Machine-learning estimates, not calculations

With ML-predicted r2SCAN+rVV10, we obtain for cubic YB₁₂(100)/scheelite-type CaWO₄(001) (remark: this method failed a lab check: work of separation) a work of separation of 1.45 J/m^2.
Calculations on tetragonal CuAl₂(101)/tetragonal Hf₅Te₄(110) with ML-predicted r2SCAN+rVV10 yield a work of separation of 1.25 J/m^2.
Calculations on I4/m Nb5Te4(110) on P6/mmm VB2(10-12) with ML-predicted r2SCAN+rVV10 yield a work of separation of 1.9 J/m^2.
Calculations on hexagonal TiSe(10-10)/tetragonal Ba₂Nb₅O₉(001) with ML-predicted r2SCAN+rVV10 yield a work of separation of 0.82 J/m^2.
Calculations on P63/mmc Pr(0001) on R-3m Bi2Te3(0001) with ML-predicted r2SCAN+rVV10 (remark: this method failed a lab check: work of separation) yield a work of separation of 1.58 J/m^2.
Calculations on ζ-Fe2N-type W₂C(010)/cubic perovskite SrMnO₃(111) with ML-predicted r2SCAN+rVV10 (remark: this method failed a lab check: work of separation) yield a work of separation of 3.49 J/m^2.
Calculations on hexagonal Be(0001)/TaN(10-10) (P-6m2) with ML-predicted r2SCAN+rVV10 yield a work of separation of 1.95 J/m^2.
With ML-predicted r2SCAN+rVV10, we obtain for cubic NiMnSb(100)/hexagonal TaSi₂(0001) a work of separation of 3.75 J/m^2.
With ML-predicted r2SCAN+rVV10, we obtain for cubic TmAu(110)/cubic FeNi₃(111) a work of separation of 3.31 J/m^2.
Calculations on P4/mmm FeNi(100) on Pnma CaH2(001) with ML-predicted r2SCAN+rVV10 (remark: this method failed a lab check: work of separation) yield a work of separation of 1.76 J/m^2.
With ML-predicted r2SCAN+rVV10, we obtain for orthorhombic CuSe₂(010)/orthorhombic CdP₂(110) (remark: this method failed a lab check: work of separation) a work of separation of 0.62 J/m^2.
Calculations on R-3 BiI3(0001) on P-3m1 AgScSe2(0001) with ML-predicted r2SCAN+rVV10 yield a work of separation of 0.5 J/m^2.
Calculations on hexagonal Ta₃AlC₂(0001)/hexagonal ZrNi₃(10-10) with ML-predicted r2SCAN+rVV10 yield a work of separation of 5.25 J/m^2.
Calculations on fluorite-type PtIn₂(110)/orthorhombic MoO₃(100) with ML-predicted r2SCAN+rVV10 (remark: this method failed a lab check: work of separation) yield a work of separation of 0.75 J/m^2.
With ML-predicted r2SCAN+rVV10, we obtain for trigonal Ti₂O(0001)/body-centered cubic Nb(110) a work of separation of 4.44 J/m^2.
Calculations on the interface between Cd(0001) and Sr-terminated SrVO₃(001) with ML-predicted r2SCAN+rVV10 (remark: this method has passed no lab check, and failed one on pairs that react) yield a work of separation of 0.69 J/m^2.
With ML-predicted r2SCAN+rVV10, we obtain for tetragonal Fe₂B(001)/orthorhombic WP₂(010) a work of separation of 2.88 J/m^2.
With ML-predicted r2SCAN+rVV10, we obtain for tetragonal Mo₃B₂(100)/tetragonal Cu₂HgSiTe₄(001) (remark: this method failed a lab check: work of separation) a work of separation of 2.61 J/m^2.
With ML-predicted r2SCAN+rVV10, we obtain for tetragonal Nb₂₁S₈(100)/B1 NaH(100) (remark: this method failed a lab check: work of separation) a work of separation of 1.26 J/m^2.
With ML-predicted r2SCAN+rVV10, we obtain for tetragonal PaAs₂(001)/stannite-type Cu₂CdSnTe₄(001) (remark: this method failed a lab check: work of separation) a work of separation of 0.66 J/m^2.
With ML-predicted r2SCAN+rVV10, we obtain for hexagonal NbSi₂(0001)/trigonal Mg₃Sb₂(10-11) (remark: this method failed a lab check: work of separation) a work of separation of 1.57 J/m^2.
With ML-predicted r2SCAN+rVV10, we obtain for cubic ZrN(100)/cubic LuRh₂(100) a work of separation of 2.92 J/m^2.
Calculations on hexagonal NbB₂(11-20)/cubic BaO(100) with ML-predicted r2SCAN+rVV10 (remark: this method failed a lab check: work of separation) yield a work of separation of 1.39 J/m^2.
With ML-predicted r2SCAN+rVV10, we obtain for cubic SrPd₂(110)/body-centered cubic Nb(110) a work of separation of 3.2 J/m^2.